# Learned estimates of DFT results for possibly hypothetical materials

Within ML-r2SCAN and HSE06, monazite-type AsCeO4 is found to have an electronic part of the relative permittivity (ε_el) of 3.49.

BaBeO5Sc2 (P2_1/c) was studied in ML-r2SCAN meta-GGA, where its electronic contribution to the dielectric constant from r2SCAN equals 4.20.

Within ML-PBE0, Sr9Hg3Mo4O24 (P2) is found to have an electronic part of the relative permittivity (ε_el) of 4.00.

Be2OTe (I-42d) was studied in ML-r2SCAN meta-GGA, where its electronic part of the relative permittivity (ε_el) equals 5.83.

Within ML-r2SCAN and r2SCAN+rVV10, Mg2AlAgSeS3 (C2/m) is found to have an electronic part of the relative permittivity (ε_el) of 4.67.

AgF6Sb (P-31c) was studied in ML-r2SCAN meta-GGA, where its electronic contribution to the dielectric constant from r2SCAN equals 2.29.

Within ML-r2SCAN meta-GGA, CsO2Tl (Pbcn) is found to have an electronic contribution to the dielectric constant from r2SCAN of 4.58.

Within ML-HSE06 hybrid DFT, Ca7Hf(BO3)6 (R-3) is found to have an electronic part of the relative permittivity (ε_el) of 2.85.

AlCuO2 (P6_3/mmc) was studied in ML-r2SCAN meta-GGA, where its electronic contribution to the dielectric constant from r2SCAN equals 5.15.

Within ML-HSE06 hybrid DFT, O6Pa2Ti (C2/m) is found to have an electronic part of the relative permittivity (ε_el) of 7.28.

MgInAlO4 (Cmcm) was studied in ML-r2SCAN meta-GGA, where its electronic contribution to the dielectric constant from r2SCAN equals 3.39.

Within ML-r2SCAN meta-GGA, Cs2F4MoO2 (Cm) is found to have an electronic contribution to the dielectric constant from r2SCAN of 2.50.

GaRb3Te3 (P-3m1) was studied in ML-r2SCAN meta-GGA, where its electronic contribution to the dielectric constant from r2SCAN equals 4.13.

Ba3RaS4Se12Tm8 (R3) was studied in ML-HSE06 hybrid DFT, where its electronic part of the relative permittivity (ε_el) equals 5.86.

AlGa2InO9Rh2 (C2/m) was studied in ML-r2SCAN meta-GGA, where its electronic contribution to the dielectric constant from r2SCAN equals 4.87.

Within ML-r2SCAN meta-GGA, Ba6Mg3N10Sn2Sr2 (P1) is found to have an electronic part of the relative permittivity (ε_el) of 6.25.

Ca2CdHg2Se5 (I-4m2) was studied in ML-r2SCAN meta-GGA, where its electronic contribution to the dielectric constant from r2SCAN equals 6.55.

Eu2Ti2O7 (Fd-3m) was studied in ML-HSE06 hybrid DFT, where its electronic part of the relative permittivity (ε_el) equals 4.99.

Mg3MnO4 (I4/mmm) was studied in ML-PBEsol+U, where its electronic part of the relative permittivity (ε_el) equals 3.69.

Within ML-r2SCAN meta-GGA, C9H7AgN2 (P21) is found to have an electronic contribution to the dielectric constant from r2SCAN of 3.29.

Within ML-r2SCAN meta-GGA, ordered ZnSe0.2S0.8 (P3m1) is found to have an electronic part of the relative permittivity (ε_el) of 5.57.

LuZn2AuTe4 (R3m) was studied in ML-HSE06 hybrid DFT, where its electronic part of the relative permittivity (ε_el) equals 8.5.

Within ML-HSE06 hybrid DFT, BiS3Y (P2_1/m) is found to have an electronic part of the relative permittivity (ε_el) of 7.10.

Within ML-HSE06 hybrid DFT, Ga2Se2O (Cc) is found to have an electronic part of the relative permittivity (ε_el) of 5.40.

Within ML-HSE06 hybrid DFT, KMoO4Rb (Cc) is found to have an electronic part of the relative permittivity (ε_el) of 2.50.

Ba6Nb2O11 (P1) was studied in ML-HSE06, on the structure from r2SCAN, where its electronic part of the relative permittivity (ε_el) equals 3.81.

Ba5NaP9 (Amm2) was studied in ML-HSE06 hybrid DFT, where its electronic part of the relative permittivity (ε_el) equals 7.45.

Within ML-r2SCAN and r2SCAN+rVV10, SbScSe3 (P2_1/c) is found to have an electronic part of the relative permittivity (ε_el) of 9.6.

Ga16O32OsSn7 (Cm) was studied in ML-r2SCAN meta-GGA, where its electronic part of the relative permittivity (ε_el) equals 4.34.

As6Be3Ge2Si (Pna2_1) was studied in ML-r2SCAN meta-GGA, where its electronic part of the relative permittivity (ε_el) equals 10.7.

Ag3In2AlSe6 (I-4) was studied in ML-r2SCAN meta-GGA, where its electronic part of the relative permittivity (ε_el) equals 7.39.

Within ML-HSE06 hybrid DFT, spinel Hf3N4 is found to have an electronic part of the relative permittivity (ε_el) of 7.32.